Approximate values from a learned model for possibly hypothetical materials.

ML-HSE06 predicts that C<sub>12</sub>H<sub>19</sub>N<sub>3</sub>O<sub>5</sub> (space group C2) has an ε<sub>∞</sub> of 2.49.
ML-r2SCAN and HSE06 gives Ge1 O8 Ti3 (space group P-43m) an ε<sub>∞</sub> of 5.58.
ML-r2SCAN gives the (100) surface of BaSc4RuIr3 (space group P4/nmm) a surface energy of 1.10 J/m².
ML-r2SCAN+rVV10 gives the (11-20) surface of CdAl4As4S (space group R3m) (from the bulk band edges) an ionisation energy of 5.60 eV.
ML-r2SCAN+rVV10 predicts that monolayer PtTe2 on Mg(0001) has a work of separation without relaxation of 0.70 J/m².
an ML model of the study of a defect (r2SCAN+rVV10, against HSE06's band edges, with one trapped carrier's self-interaction removed) predicts that Cd-site Li (Li<sub>Cd</sub>) in Al1 As1 Cd1 Se1 (space group R3m) (remark: further charges may be stable) has a defect formation energy at mid-gap under the most favorable growth conditions of 0.50 eV.
ML-r2SCAN gives SiGe(110) with a ZrGa<sub>2</sub> overlayer an interfacial energy of 0.85 J/m².
ML-r2SCAN+rVV10 predicts that a Co(0001) contact to 1L SnO has a work of separation without relaxation of 1.58 J/m².
ML-r2SCAN predicts that a dilute solid solution of aluminum in Pt (space group Fm-3m) has a heat of solution with respect to the pure elemental solute of -2.96 eV.
ML-HSE06 + SOC predicts that the In<sub>0.3125</sub>Ga<sub>0.6875</sub>As<sub>0.8125</sub>Sb<sub>0.1875</sub>/ZnTe heterojunction, pseudomorphic on InP(001) (remark: this method failed a lab check) has a valence band discontinuity ΔE<sub>v</sub> (positive if higher in In<sub>0.3125</sub>Ga<sub>0.6875</sub>As<sub>0.8125</sub>Sb<sub>0.1875</sub>) of 0.15 eV.
ML-r2SCAN+rVV10 predicts that bilayer BiAsO<sub>4</sub> (remark: this method failed a lab check) has a work of adhesion of 0.437 J/m².
ML-r2SCAN+rVV10 gives amorphous Ag<sub>6</sub>Se<sub>27</sub>Te<sub>67</sub> (remark: a learned potential made the glass) an elastic modulus of 21.0 GPa.
an ML model of a dielectric-dependent hybrid + SOC gives β-Ga2O3/β-Al0.25In0.5Ga1.25O3 on β-Al1.25In0.25Ga0.5O3(001) (remark: this method failed a lab check) a valence band discontinuity ΔE<sub>v</sub> (positive if higher in β-Ga<sub>2</sub>O<sub>3</sub>) of -0.26 eV.
ML-r2SCAN gives As2 Sb1 Tc2 (space group P-1) a shear modulus of 83 GPa.
an ML model of the study of adsorption in HSE06+D4 (starting from r2SCAN's structures) gives the (010) surface plane of Sn1 Tc3 (space group Pmmn) a HSE06-D4 E<sub>ad</sub> of O of -0.58 eV.